Neural-network predictions for possibly hypothetical materials (not first-principles results).

[ML-r2SCAN on a learned potential's paths] orthorhombic InSbN2 (#33), N vacancy migration, ion charge: -3, path: the easiest: migration barrier = 1.14 eV
[ML-HSE06 hybrid DFT] tetragonal Ca3TiS5 (#140), point defect Mg_Ti (remark: further charges may be stable): (0/-1) CTL above the VBM = 0.25 eV
[ML-HSE06 hybrid DFT] rhombohedral ZnSiCO(10-11) surface (#160), from the bulk band edges: ionization potential = 6.10 eV
[ML-r2SCAN+rVV10] γ′-Cu3Al (100) with a monoclinic PbTi3O7 (001) overlayer (remark: this method failed a lab check): W_sep = 1.35 J m⁻²
[ML-r2SCAN meta-GGA] largely disordered Re3Ca on amorphous HfO2 (remark: a learned potential made the glass; this method failed a lab check): metal gate effective work function = 3.55 eV
[ML-r2SCAN meta-GGA] NiAl6TiO12 (R3c): predicted band gap = 2.22 eV
[ML-HSE06 with spin–orbit coupling] gallium arsenide/InP0.375As0.625 interface, pseudomorphic on InP(001) (remark: this method failed a lab check): conduction-band edge of InAs0.625P0.375 above that of GaAs = -0.21 eV
[ML-r2SCAN meta-GGA] tetragonal Th4Zr6Ga9Ni2C17(1 1 2) surface (#107): work function = 3.63 eV
[ML-HSE06 with spin–orbit coupling] Al0.8125Ga0.1875P/GaAs0.0625P0.9375 on GaAs(001) (remark: this method failed a lab check): conduction-band edge of GaAs0.0625P0.9375 above that of Al0.8125Ga0.1875P = 0.27 eV
[ML-r2SCAN with HSE06 band edges] MgSiNP (Cc), N vacancy (remark: further charges may be stable): (0/-1) CTL above the VBM = 2.37 eV
[ML-r2SCAN meta-GGA] IrMg/zirconia interface (remark: a learned potential made the glass; this method failed a lab check): metal gate effective work function = 3.65 eV
[ML-r2SCAN meta-GGA] dihafnium silicide/N-terminated diamond (100) metal-semiconductor junction: energy per unit interface area = 1.99 J m⁻²
[ML-r2SCAN+rVV10 with HSE06 band edges] monolayer MoSi2N4 on NbC(100) (remark: this method failed a lab check): n-type Schottky barrier height = 0.05 eV
[ML-r2SCAN meta-GGA] monoclinic TbFe2Si2 (#15): ρ(300 K) = 55 μΩ·cm
[ML-r2SCAN meta-GGA] orthorhombic Mg2InSbP4 (#31): high-frequency dielectric constant ε∞ = 7.83
[ML-r2SCAN+D3] a-Te29Ga25Ge24Si22 (remark: a learned potential made the glass): formation energy per atom = -0.13 eV per atom
[an ML model of a learned potential] a-Ge10Si20Te70: mass per unit volume = 4.66 g cm⁻³
[ML-r2SCAN+rVV10] amorphous Sn54Mg21Zn15In10 oxide (remark: a learned potential made the glass): density (d) = 6.00 g cm⁻³
[an ML model of a dielectric-dependent hybrid with spin–orbit coupling] CaHf0.5Ti0.5O3/KTa0.5Nb0.5O3 on SrTiO3(001) (remark: this method failed a lab check): valence-band edge of CaHf0.5Ti0.5O3 above that of KTa0.5Nb0.5O3 = -0.06 eV
[ML-r2SCAN meta-GGA] orthorhombic InSbTe (#62): total (electronic + ionic) dielectric constant = 15.2
[ML-HSE06 hybrid DFT] triclinic Ca2TiCrSiGe3 (#1): predicted band gap = 0.00 eV
[ML-r2SCAN meta-GGA] Co9Ge4Pd2Pt9 (Imm2): predicted band gap = 0.00 eV
[ML-r2SCAN meta-GGA] tetragonal PbW7Au4Zn4S16(1 1 4) surface (#82): E_surf = 0.64 J m⁻²
[ML-HSE06 hybrid DFT] monoclinic CaLaGa3S7 (#4), point defect Mg_Ga (remark: further charges may be stable): (+1/0) CTL above the VBM = 0.58 eV